Estimates, from a fitted model

Columns: ML-estimated static dielectric constant; ML-estimated bulk modulus K [gigapascals]; ML-estimated volume per atom [Å³]; ML-estimated band gap [electron-volts]
zirconium niobium nickel oxide ZrNb2NiO8 = 24.0 179 11.4 2.91
rubidium gallium selenide RbGaSe2 = 8.3 23.8 30 2.71
erbium praseodymium chromium oxide ErPrCr2O6 = 20.2 193 11.3 2.99
Co2Se3 = 19.3 91 16.5 0.32
Sm2Se4O11 = 11.8 45.0 14.7 4.45
Ti0.25Zr0.25Hf0.05Pt0.2Sn0.25O2 = 24.3 190 11.5 2.44
CaS2PbO6 = 14.6 44.2 14.5 4.46
AsI5 = 8.1 9.0 41 1.61
NaFeBO3 = 9.1 86 10.8 3.16
LiW0.05Ta0.95O3 = 45.7 139 10.6 4.25
NiCaB2O5 = 8.6 123 9.9 4.23
calcium niobium tantalum oxide Ca5Nb2Ta2O15 = 34.0 136 12.6 4.01
barium calcium tantalum oxide Ba2Ca3Ta4O15 = 35.9 119 13.6 4.09
SrZrGe3O9 (No. 188) = 9.6 102 14.5 5.18
PZrGaO6 = 12.3 161 11.3 5.61
TbRb3PBr9 = 8.1 13.5 35 2.99
erbium copper oxide Er2CuO4 = 16.0 148 12.1 1.67
holmium titanium niobium oxide HoTiNbO6 = 25.6 158 11.9 3.66
zinc cadmium fluoride Zn0.85Cd0.15F2 = 8.1 97 11.8 7.29
Ba3SmNb3O12 = 43.3 113 14.6 4.03
Sr4YB3O10 = 10.5 79 13.6 6.01
PrSbCu2O6 = 13.6 121 12.2 2.10
Ba2As2O7 = 9.4 52 16.7 4.81
CoMn2Si2O7 (No. 113) = 8.9 120 11.8 4.40
Ru2Co3Ba2Rb3F21 = 7.1 45.0 15.1 2.42
sodium holmium fluoride Na4HoF7 = 6.6 46.3 13.6 10.00
cobalt oxide Co2O3 = 12.6 236 9.0 1.51
CdLiPS4 = 8.6 32.8 22 3.31
silver vanadium telluride AgVTe2 = 19.2 48.9 24 0.14
MnCd3Se4 = 9.3 52 27 2.12
GaAs0.92P0.08 (No. 216) = 12.9 75 22 1.49
lithium silver selenide LiAgSe = 14.8 49.7 19.2 1.22